Machine-learning estimates, not calculations

{"formula": "3C-SiC", "case": "complex of O on the C site and a Cr_i interstitial", "xc": "ML-HSE06", "remark": "shallow levels aren't counted", "+1/0 charge-state transition energy above the VBM [eV]": 1.98}
{"formula": "polar orthorhombic HfO2", "case": "Ta-on-Hf substitution next to Se substituting for O", "xc": "ML-predicted HSE06", "remark": "shallow levels aren't counted", "ε(-1/-2) − E_V [eV]": 5.18}
{"formula": "beta-Ga2O3", "sg": "C2/m", "case": "single W atom replacing Ga directly beside W at a site normally held by Ga", "xc": "surrogate HSE06", "remark": "shallow levels aren't counted", "position of the +2/+1 level above the VBM [eV]": 3.1}
{"formula": "α-Al2O3", "sg": "R-3c", "case": "one Y atom in place of a host Al atom as a nearest neighbour of the Lu-on-Al substitution", "xc": "surrogate HSE06", "remark": "shallow levels aren't counted", "+2/+1 level, VBM-referenced [eV]": 0.15}
{"formula": "bixbyite In2O3", "sg": "Ia-3", "case": "Ca on In's site next to Ti on In's site", "xc": "estimated HSE06", "remark": "shallow levels aren't counted", "transition level above valence band (+1/0) [eV]": 0.37}
{"formula": "alpha-quartz GeO2", "case": "Ca_Ge-Y_Ge pair", "xc": "surrogate HSE06", "remark": "shallow levels aren't counted", "thermodynamic charge transition level (-1/-2) from the valence band [eV]": 3.4}
{"formula": "monoclinic ZrO2", "case": "1NN complex of Si on the Zr sublattice with W on the Zr sublattice", "xc": "ML-estimated HSE06", "remark": "shallow levels aren't counted", "+3/+2 level relative to the VBM [eV]": 0.34}